# Predictions of a model fitted to DFT for known or invented materials (not simulated directly)

With ML-HSE06, we obtain for SrRu(AsO₄)₂ in P1̄ an estimated least direct gap of 2.39 eV.

With ML-HSE06, we obtain for Mg₂(S₂)Cl₂ in P3̄m1 an estimated least direct gap of 3.53 eV.

Calculations on Ge₁₃H₁₁BrO₅ in P1̄ with ML-HSE06 yield an estimated least direct gap of 2.77 eV.

With ML-HSE06, we obtain for SrZnP (strontium zinc phosphide) in C2/m an estimated least direct gap of 1.26 eV.

With ML-HSE06+D3, we obtain for RhSbSiSe₅ in C2/c an estimated least direct gap of 1.22 eV.

Calculations on MgCd₂GaSe₄ (magnesium cadmium gallium selenide) in Pmn2₁ with ML-HSE06+D3 yield an estimated least direct gap of 1.16 eV.

Calculations on CdCu4Ge2S7 in Cc with ML-HSE06 yield an estimated least direct gap of 1.50 eV.

Calculations on ZnGa₂SiN₄ in P6₃ with ML-r²SCAN yield an estimated least direct gap of 3.06 eV.

With ML-r²SCAN, we obtain for BaSrCaWO6 in Cm an estimated least direct gap of 3.50 eV.

With ML-r²SCAN, we obtain for CsK₃Mg₂Ge₂ (cesium potassium magnesium germanide) in Pm an estimated least direct gap of 0.48 eV.

Calculations on C₆H₁₀N₈O₈Mg₃ in P4/mmm with ML-r2SCAN+rVV10 yield an estimated least direct gap of 4.56 eV.

With ML-r2SCAN+rVV10, we obtain for Si₂₀H₁₆N₂ in P2₁ an estimated least direct gap of 1.82 eV.

Calculations on CaCeGeO₅ in Cc with ML-r²SCAN yield an estimated least direct gap of 2.41 eV.

Calculations on O₂₈H₂₂Ga₄ in P1̄ with ML-r2SCAN+rVV10 yield an estimated least direct gap of 1.44 eV.

With ML-r2SCAN+rVV10, we obtain for YHfO₃ (yttrium hafnium oxide) in Pnma an estimated least direct gap of 0.83 eV.

With ML-r2SCAN+rVV10, we obtain for Tl₂CeSbS₄ in P2/m an estimated least direct gap of 0.20 eV.